Estimates for ideal, clean interfaces

Crystal	Method	Remark	Ideal work of separation [J/m²]
rhombohedral Ti8C5(01-15) on rhombohedral PdCoO2(01-12)	ML-estimated r2SCAN+rVV10	-	3.17
P42/mnm Ti2N(111) on P21/c Ca3WO6(001)	ML-estimated r2SCAN+rVV10	this method failed a lab check: work of separation	2.04
R-3m NaYS2(10-14) on I-4 ZnIn2Se4(100)	ML-estimated r2SCAN+rVV10	-	0.25
Pmmn Ag3Sn(100) on Fm-3m Cs2GeF6(111)	ML-estimated r2SCAN+rVV10	this method failed a lab check: work of separation	0.26
I4/mmm ZrH2(101) on I4/mmm Gd2BiO2(001)	ML-estimated r2SCAN+rVV10	-	1.76
orthorhombic Cu2GeTe3(101) on cubic C(110)	ML-estimated r2SCAN+rVV10	this method failed a lab check: work of separation	2.33
cubic HfRu(100) on orthorhombic FeAl6(001)	ML-estimated r2SCAN+rVV10	-	5.05
orthorhombic BaCu4S3(010) on cubic LiBr(100)	ML-estimated r2SCAN+rVV10	-	0.38
Pnma CaZrO3(010) on Pm-3m SrTiO3(110)	ML-estimated r2SCAN+rVV10	-	1.71
hexagonal YGa2(10-11) on hexagonal Pd2Si(0001)	ML-estimated r2SCAN+rVV10	-	2.62
P63/mmc RhTe(10-10) on P63/mmc Ti2GaC(0001)	ML-estimated r2SCAN+rVV10	-	3.59
cubic Fe4N(100) on cubic PaN(100)	ML-estimated r2SCAN+rVV10	-	3.41
Pm-3m LuPd(111) on R-3c Al2O3(0001)	ML-estimated r2SCAN+rVV10	this method failed a lab check: work of separation	3.29
Fm-3m Ir(110) on Im-3m Nb(110)	ML-estimated r2SCAN+rVV10	-	6.47
I-4 Cu2ZnSnS4(100) on Pm-3m K3AuO(100)	ML-estimated r2SCAN+rVV10	-	1.22
F-43m ZnS(100) on P-43m Cu3VSe4(100)	ML-estimated r2SCAN+rVV10	-	1
cubic CdTe(100) on orthorhombic RuSb2(110)	ML-estimated r2SCAN+rVV10	-	0.52
I41md NbP(101) on Pnma GdScO3(001)	ML-estimated r2SCAN+rVV10	this method failed a lab check: work of separation	1.68
orthorhombic Sr3Sn2O7(100) on cubic RbH(100)	ML-estimated r2SCAN+rVV10	-	0.83
Pm-3m TiRu(110) on I4/mmm MoSi2(101)	ML-estimated r2SCAN+rVV10	-	4.69
tetragonal Cu2HgGeS4(001) on tetragonal ZnAl2Se4(100)	ML-estimated r2SCAN+rVV10	-	0.28
trigonal Ni2In3(01-11) on orthorhombic Pd3S(001)	ML-estimated r2SCAN+rVV10	-	2.62
Sb(0001) deposited on CaMoO4(112)	ML-estimated r2SCAN+rVV10	this method failed a lab check: a work of adhesion's change between two substrates	0.3
hexagonal TaGe2(10-10) on monoclinic MgWO4(010)	ML-estimated r2SCAN+rVV10	this method failed a lab check: work of separation	1.18
tetragonal NbP(101) on trigonal Er2O2Se(0001)	ML-estimated r2SCAN+rVV10	this method failed a lab check: work of separation	1.41
P63/mcm Ta5N6(0001) on Fm-3m LaMg3(111)	ML-estimated r2SCAN+rVV10	-	3.49
tetragonal ZrO2(001) on cubic PbSe(100)	ML-estimated r2SCAN+rVV10	-	0.49
orthorhombic ZrGe(010) on orthorhombic HfSi2(010)	ML-estimated r2SCAN+rVV10	-	3.18
hexagonal LaGa2(0001) on hexagonal SrPd5(10-10)	ML-estimated r2SCAN+rVV10	-	3.81
P63/mmc SrIn2P2(0001) on Fm-3m Cs2PtCl6(111)	ML-estimated r2SCAN+rVV10	-	0.7
P63/mmc Hf(10-10) on Pnma NiSi(001)	ML-estimated r2SCAN+rVV10	-	5.53
cubic PtIn2(111) on tetragonal WB(001)	ML-estimated r2SCAN+rVV10	-	2.03